A fitted model's guesses for known or invented materials

1. Bi3InS6 (P-43m, cubic): ML-r²SCAN total (electronic + ionic) dielectric constant 47.4
2. Ti70B13P17 amorphous alloy (at.%): ML-r²SCAN (remark: a learned potential made the glass) energy of formation ΔE_f -0.54 eV per atom